# Learned estimates of DFT results

DyNiBi in F-43m, T = 300 K
functional: ML-r²SCAN+rVV10
four-phonon scattering as a percentage of all scattering of heat-carrying phonons: 8

TaS2Cl in Pnma, T = 300 K
functional: ML-r²SCAN+rVV10
four-phonon scattering as a percentage of all scattering of heat-carrying phonons: 7

Ge8Se7Te in Cc, at 300 K
functional: ML-r²SCAN+rVV10
four-phonon scattering as a percentage of all scattering of heat-carrying phonons: 8

BaSbF7 in P21/m, T = 300 K
functional: ML-r²SCAN
four-phonon scattering as a percentage of all scattering of heat-carrying phonons: 26

Ba3Bi2Se6 in R-3m, T = 300 K
functional: ML-r²SCAN+rVV10
four-phonon scattering as a percentage of all scattering of heat-carrying phonons: 10

ReBr4 in P2/c, T = 300 K
functional: ML-r²SCAN+rVV10
four-phonon scattering as a percentage of all scattering of heat-carrying phonons: 14

Sc15LuO24 in C2, at 300 K
functional: ML-r²SCAN
four-phonon scattering as a percentage of all scattering of heat-carrying phonons: 2.1

InCr3HfSe8 in R3m, T = 300 K
functional: ML-r²SCAN
four-phonon scattering as a percentage of all scattering of heat-carrying phonons: 4.6

SiB12C2 in P43212, T = 300 K
functional: ML-r²SCAN
four-phonon scattering as a percentage of all scattering of heat-carrying phonons: 1.6

SrMgNi(PO4)2 in P-1, at 300 K
functional: ML-r²SCAN+U
four-phonon scattering as a percentage of all scattering of heat-carrying phonons: 10

Ba2ZnSe3 in Pnma, T = 300 K
functional: ML-r²SCAN+rVV10
four-phonon scattering as a percentage of all scattering of heat-carrying phonons: 6

Ga2BSb3O12 in Cm, T = 300 K
functional: ML-r²SCAN
four-phonon scattering as a percentage of all scattering of heat-carrying phonons: 4.4

BeCl2 in Ibam, T = 300 K
functional: ML-r²SCAN+rVV10
four-phonon scattering as a percentage of all scattering of heat-carrying phonons: 23

GeTaWS7 in P1, T = 300 K
functional: ML-r²SCAN
four-phonon scattering as a percentage of all scattering of heat-carrying phonons: 4.6

Rb2HfO3 in Pnma, at 300 K
functional: ML-r²SCAN
four-phonon scattering as a percentage of all scattering of heat-carrying phonons: 19

Na2PtS2 in Cmc21, at 300 K
functional: ML-r²SCAN
four-phonon scattering as a percentage of all scattering of heat-carrying phonons: 14